Estimated by a model fitted to DFT

When Hf3Si2(100) covered by ditantalum nitride (11-2-1) is calculated with estimated r2SCAN+rVV10, the separation work is 3.5 J m⁻².
When TiW(111) [bcc (111)] covered by LaMg3(111) is calculated with estimated r2SCAN+rVV10, the separation work is 2.9 J m⁻².
When Fm-3m HfB12(100) on Pm-3m TmAu(100) is calculated with estimated r2SCAN+rVV10, the separation work is 4.1 J m⁻².
We ran estimated r2SCAN+rVV10 on niobium(100) covered by rhodium monotelluride (10-11) and found that its separation work is 4 J m⁻².